Predictions of a model fitted to DFT for possibly hypothetical materials (not calculations)

Q: What does ML-DFT (r2SCAN) give for TlAlSeS [P21/c]?
A: The electronic permittivity by r2SCAN is 6.2.

Q: What does ML-hybrid DFT (HSE06) give for KCN [P6_3mc]?
A: The electronic permittivity is 2.1.

Q: What does ML-hybrid DFT (HSE06) give for Na2Co(SO4)2·2H2O [P-1]?
A: The electronic permittivity is 2.4.

Task: estimate the ML-hybrid DFT (HSE06) result for FePO4 [P21/c].
Answer: electronic permittivity 3.1

Task: estimate the ML-DFT (r2SCAN) result for Li2SeO4 [P4_122].
Answer: electronic permittivity by r2SCAN 2.8

Q: What does ML-r2SCAN and r2SCAN+rVV10 give for Ag4HfSe4 (silver hafnium selenide) [I-42m]?
A: The electronic permittivity is 6.7.

Task: estimate the ML-DFT (r2SCAN) result for RbNaTe (rubidium sodium telluride) [P4/nmm].
Answer: electronic permittivity by r2SCAN 3.8

Q: What does ML-DFT (r2SCAN) give for LaNa(CO3)2 [C2/c]?
A: The electronic permittivity is 2.7.